Estimates for ideal, clean interfaces

Calculations on rhombohedral CuRhO2(10-14) grown on cubic Ca3PN(110) with ML-r2SCAN+rVV10 yield a work of separation of 2.05 J/m2.